Predictions of a model fitted to DFT

Q: What does ML-r2SCAN meta-GGA give for BaCa3Ti4O12 [Pm]?
A: The average longitudinal optical (LO) phonon energy is 81 meV.

Q: What does ML-r2SCAN meta-GGA give for La$_{2}$SnMoS$_{8}$ [I$\bar{4}$]?
A: The average longitudinal optical (LO) phonon energy is 27 meV.

Q: What does ML-r2SCAN meta-GGA give for ordered Mg$_{0.8}$Zn$_{0.2}$O [I4]?
A: The average longitudinal optical (LO) phonon energy is 81 meV.

Q: What does ML-r2SCAN+rVV10 and r2SCAN give for Na$_{3}$DyTlCl$_{9}$ [Pc]?
A: The average longitudinal optical (LO) phonon energy is 25 meV.

Task: estimate the ML-r2SCAN meta-GGA result for Li8Al7GaSi2Sn7 [F-43m].
Answer: average longitudinal optical (LO) phonon energy 30 meV

Task: estimate the ML-r2SCAN meta-GGA result for CuInAl4Se8 [C2].
Answer: average longitudinal optical (LO) phonon energy 32 meV

Q: What does ML-r2SCAN+rVV10 and r2SCAN give for AgHg$_{2}$GaTe$_{4}$ [I$\bar{4}$2m]?
A: The average longitudinal optical (LO) phonon energy is 13 meV.

Task: estimate the ML-r2SCAN+rVV10 and r2SCAN result for Ag$_{2}$MgGeTe$_{4}$ [I$\bar{4}$2m].
Answer: average longitudinal optical (LO) phonon energy 24 meV

Q: What does ML-r2SCAN meta-GGA give for Rb$_{2}$FePu$_{3}$O$_{12}$ [C2/m]?
A: The average longitudinal optical (LO) phonon energy is 46 meV.

Task: estimate the ML-r2SCAN meta-GGA result for K$_{2}$UWSe$_{7}$ [Ama2].
Answer: average longitudinal optical (LO) phonon energy 14 meV

Task: estimate the ML-r2SCAN meta-GGA result for K2Cd(SeO3)2 [R-3m].
Answer: average longitudinal optical (LO) phonon energy 36 meV

Task: estimate the ML-r2SCAN meta-GGA result for La4GdGaO9 [P2/m].
Answer: average longitudinal optical (LO) phonon energy 59 meV

Q: What does ML-r2SCAN meta-GGA give for Ba$_{6}$Ni$_{7}$F$_{26}$ [Immm]?
A: The average longitudinal optical (LO) phonon energy is 38 meV.

Q: What does ML-r2SCAN+rVV10 and r2SCAN give for AsSiSe3 [R-3]?
A: The average longitudinal optical (LO) phonon energy is 20 meV.

Q: What does ML-r2SCAN meta-GGA give for Sr$_{3}$SiO [Imma]?
A: The average longitudinal optical (LO) phonon energy is 30 meV.

Task: estimate the ML-r2SCAN meta-GGA result for NaScO$_{2}$ [P6$_{3}$/mmc].
Answer: average longitudinal optical (LO) phonon energy 76 meV

Task: estimate the ML-r2SCAN meta-GGA result for Lu$_{3}$Zr$_{2}$BiO$_{10}$ [P2$_{1}$/c].
Answer: average longitudinal optical (LO) phonon energy 63 meV

Q: What does ML-r2SCAN meta-GGA give for RbTeF5 [Pnma]?
A: The average longitudinal optical (LO) phonon energy is 32 meV.

Q: What does ML-r2SCAN meta-GGA give for CaGaH5 [Pnma]?
A: The average longitudinal optical (LO) phonon energy is 70 meV.

Q: What does ML-r2SCAN meta-GGA give for Rb$_{4}$Ti$_{2}$Zn$_{2}$SnO$_{9}$ [Ibam]?
A: The average longitudinal optical (LO) phonon energy is 42 meV.

Q: What does ML-r2SCAN+rVV10 and r2SCAN give for TaTl$_{3}$Te$_{3}$Se$_{7}$ [I$\bar{4}$3m]?
A: The average longitudinal optical (LO) phonon energy is 12 meV.

Task: estimate the ML-r2SCAN meta-GGA result for Be$_{7}$Al$_{8}$ReSi$_{8}$N$_{24}$ [P1].
Answer: average longitudinal optical (LO) phonon energy 102 meV

Q: What does ML-r2SCAN+rVV10 and r2SCAN give for Ge$_{2}$Te$_{2}$P$_{2}$S$_{9}$ [Cmmm]?
A: The average longitudinal optical (LO) phonon energy is 31 meV.

Task: estimate the ML-r2SCAN meta-GGA result for KP5 [P21/m].
Answer: average longitudinal optical (LO) phonon energy 12 meV

Task: estimate the ML-r2SCAN meta-GGA result for GeS$_{2}$ (germanium disulfide) [I2$_{1}$2$_{1}$2$_{1}$].
Answer: average longitudinal optical (LO) phonon energy 35 meV

Q: What does ML-r2SCAN+rVV10 and r2SCAN give for PuCr$_{2}$BiS$_{9}$ [Pc]?
A: The average longitudinal optical (LO) phonon energy is 23 meV.

Q: What does ML-r2SCAN meta-GGA give for Ca$_{22}$SnGe$_{8}$O$_{7}$ [I4/m]?
A: The average longitudinal optical (LO) phonon energy is 30 meV.

Q: What does ML-r2SCAN+rVV10 and r2SCAN give for Na4CaBr6 [R-3c]?
A: The average longitudinal optical (LO) phonon energy is 24 meV.

Q: What does ML-r2SCAN meta-GGA give for Sr6Sb6SeO22 [I-4]?
A: The average longitudinal optical (LO) phonon energy is 46 meV.

Task: estimate the ML-r2SCAN meta-GGA result for TiAs2S6 [Fdd2].
Answer: average longitudinal optical (LO) phonon energy 35 meV

Q: What does ML-r2SCAN+rVV10 and r2SCAN give for KBr3 [Pnma]?
A: The average longitudinal optical (LO) phonon energy is 16 meV.

Q: What does ML-r2SCAN meta-GGA give for CsSiH$_{3}$ [Pnma]?
A: The average longitudinal optical (LO) phonon energy is 27 meV.